Estimates for ideal, clean interfaces

According to estimated r2SCAN+rVV10, tetragonal Pa(110) covered by cubic TiW(100) [bcc (100)] has an ideal work of separation of 3.8 J/m^2.
At the estimated r2SCAN+rVV10 level, hexagonal CdSe(112̄0) covered by cubic ZrMo₂(110) (remark: this method failed a lab check: work of separation) shows an ideal work of separation of 2 J/m^2.
At the estimated r2SCAN+rVV10 level, the CaMoO₄(112)–Ru(0001) interface (remark: this method failed a lab check: a work of adhesion's change between two substrates) shows an ideal work of separation of 1 J/m^2.
According to estimated r2SCAN+rVV10, the B-terminated Ta₂B(001)–Cr(110) interface (remark: this method has passed no lab check, and failed one on pairs that react) has an ideal work of separation of 4.8 J/m^2.
According to estimated r2SCAN+rVV10, P4/nmm TaMoN(001) on Cmcm Hf3AlN(001) has an ideal work of separation of 2.7 J/m^2.
According to estimated r2SCAN+rVV10, the TiSi-terminated Ti₅Si₃(101̄1)–Ni(111) interface (remark: this method has passed no lab check, and failed one on pairs that react) has an ideal work of separation of 4 J/m^2.
According to estimated r2SCAN+rVV10, tetragonal Na₄OI₂(001) covered by cubic ThSe(100) (remark: this method failed a lab check: work of separation) has an ideal work of separation of 0.2 J/m^2.
At the estimated r2SCAN+rVV10 level, hexagonal Ta₃AlC₂(0001) covered by cubic HoTe(100) shows an ideal work of separation of 2.2 J/m^2.
At the estimated r2SCAN+rVV10 level, P4/nmm ZrSiS(001) on F-43m GaN(100) (remark: this method failed a lab check: work of separation) shows an ideal work of separation of 1.4 J/m^2.
According to estimated r2SCAN+rVV10, tetragonal Cu₂CdSnTe₄(001) covered by cubic Al(110) (remark: this method failed a lab check: work of separation) has an ideal work of separation of 0.9 J/m^2.
According to estimated r2SCAN+rVV10, hexagonal Os(0001) covered by cubic Bi₂Ru₂O₇(111) has an ideal work of separation of 2.9 J/m^2.
At the estimated r2SCAN+rVV10 level, cubic ZrO₂(111) covered by rhombohedral PdCoO₂(011̄2) (remark: this method failed a lab check: work of separation) shows an ideal work of separation of 1.7 J/m^2.
At the estimated r2SCAN+rVV10 level, orthorhombic ZnGeN₂(010) covered by orthorhombic NaMgF₃(101) shows an ideal work of separation of 1.4 J/m^2.
At the estimated r2SCAN+rVV10 level, orthorhombic SrN₆(011) covered by tetragonal InGaAs₂(100) [zincblende (110)] shows an ideal work of separation of 0.6 J/m^2.
At the estimated r2SCAN+rVV10 level, P4/mmm TiAl(110) on P63/mmc Tc(0001) shows an ideal work of separation of 4.4 J/m^2.
According to estimated r2SCAN+rVV10, the B-terminated W₂B(001)–Sn(100) interface (remark: this method has passed no lab check, and failed one on pairs that react) has an ideal work of separation of 1.7 J/m^2.